At the ML-r2SCAN with HSE06's shift level, amorphous Ta64Pb36 oxide (remark: a learned potential made the glass; this method failed a lab check) shows a predicted Tauc-plot optical bandgap of 4.16 eV.

At the ML-r2SCAN with HSE06's shift level, non-crystalline As₀.₁₆Sb₀.₂₃Se₀.₆₁ (remark: a learned potential made the glass; this method failed a lab check) shows a predicted Tauc-plot optical bandgap of 1.41 eV.

According to ML-r2SCAN with HSE06's shift, amorphous Ge35Se53Ti12 (remark: a learned potential made the glass; this method failed a lab check) has a predicted Tauc-plot optical bandgap of 1.27 eV.

At the ML-r2SCAN with HSE06's shift level, amorphous Al77Lu23 oxide (remark: a learned potential made the glass; this method failed a lab check) shows a predicted Tauc-plot optical bandgap of 5.62 eV.

At the ML-r2SCAN with HSE06's shift level, amorphous Al45Si34Ga21 oxide (remark: a learned potential made the glass; this method failed a lab check) shows a predicted Tauc-plot optical bandgap of 4.99 eV.

According to ML-r2SCAN with HSE06's shift, non-crystalline hafnium silicon zirconium oxynitride (Si/(Hf+Si+Zr) = 0.17, Zr/(Hf+Si+Zr) = 0.15, N/(N+O) = 0.23) (remark: a learned potential made the glass; this method failed a lab check) has a predicted Tauc-plot optical bandgap of 3.94 eV.

At the ML-r2SCAN with HSE06's shift level, non-crystalline Si₀.₆₄P₀.₁₈Hf₀.₁₈O₂.₀₉ (remark: a learned potential made the glass; this method failed a lab check) shows a predicted Tauc-plot optical bandgap of 6.58 eV.

At the ML-r2SCAN with HSE06's shift level, amorphous Ge30Sb21Te49 (remark: a learned potential made the glass; this method failed a lab check) shows a predicted Tauc-plot optical bandgap of 0.44 eV.

At the ML-r2SCAN with HSE06's shift level, amorphous C41Ti22Sr21Hf16 oxynitride with 5% N (remark: a learned potential made the glass; this method failed a lab check) shows a predicted Tauc-plot optical bandgap of 4.15 eV.

According to ML-r2SCAN with HSE06's shift, amorphous Hf91Zr9 oxynitride with 44% N (remark: a learned potential made the glass; this method failed a lab check) has a predicted Tauc-plot optical bandgap of 3.28 eV.

At the ML-r2SCAN with HSE06's shift level, non-crystalline In₀.₁₁Ge₀.₁₅Se₀.₆₅S₀.₀₉ (remark: a learned potential made the glass; this method failed a lab check) shows a predicted Tauc-plot optical bandgap of 1.67 eV.

According to ML-r2SCAN with HSE06's shift, non-crystalline Ga₀.₁₁Sb₀.₀₅Se₀.₈₄ (remark: a learned potential made the glass; this method failed a lab check) has a predicted Tauc-plot optical bandgap of 1.29 eV.

At the ML-r2SCAN with HSE06's shift level, amorphous As61K39 oxynitride with 9% N (remark: a learned potential made the glass; this method failed a lab check) shows a predicted Tauc-plot optical bandgap of 4.04 eV.

At the ML-r2SCAN with HSE06's shift level, non-crystalline Ga₀.₄W₀.₂₄S₀.₃₆ (remark: a learned potential made the glass; this method failed a lab check) shows a predicted Tauc-plot optical bandgap of 1.85 eV.

According to ML-r2SCAN with HSE06's shift, non-crystalline lanthanum zirconium calcium oxynitride (Zr/(La+Zr+Ca) = 0.18, Ca/(La+Zr+Ca) = 0.03, N/(N+O) = 0.42) (remark: a learned potential made the glass; this method failed a lab check) has a predicted Tauc-plot optical bandgap of 2.85 eV.

According to ML-r2SCAN with HSE06's shift, non-crystalline Ga₀.₂₁Ge₀.₂Sb₀.₁₃Te₀.₄₆ (remark: a learned potential made the glass; this method failed a lab check) has a predicted Tauc-plot optical bandgap of 0.60 eV.